Estimates, from a fitted model

For each compound: ML-estimated linear thermal expansivity [10⁻⁶/K]; ML-estimated formation enthalpy [eV/atom]
Na0.98Fe0.33Co0.67O2 [R-3m]: 10.7 -1.68
Gd3SnZr: 10.4 -0.53
BaInH3O4: 17.0 -1.76
Ca0.92Mg0.08BeB2O5: 9.0 -3.02
SnS1.54Se0.46: 11.5 -0.51
Y3Ga2: 13.4 -0.64
K6PbO5: 24.6 -1.44
Ti0.9903W0.0097: 8.2 -0.02
KZn(NO2)3: 27.0 -0.77
La2Ni3Ge6: 13.4 -0.67
Mn7P4Cl2O16 [Pbca]: 10.7 -2.38
As0.64Sb0.36 [Cmce]: 11.9 0.00
P0.95Nb0.05: 11.3 -0.13
ZnGe3O4: 11.6 -1.49
CeN2: 11.0 -1.33